Approximate values from a learned model for known or invented materials.

## SrLa<sub>2</sub>Te<sub>4</sub> [I-42d]
ML-r2SCAN results
predicted bandgap energy: 1.68 eV

## ZrCuP<sub>2</sub> [P4/nmm], (110) facet
ML-r2SCAN results
surface energy γ: 1.17 J/m²

## LiMgAlSe<sub>3</sub> [P2<sub>1</sub>], I<sub>Se</sub> defect
ML-r²SCAN+rVV10 with HSE06 band edges results
remark: further charges may be stable
(+1/0) level relative to the valence band maximum: 3.31 eV

## amorphous Sn67Ge16Al9Zn8 oxide
ML-r²SCAN with HSE06's shift results
remark: a learned potential made the glass; this method failed a lab check
predicted Tauc gap: 2.50 eV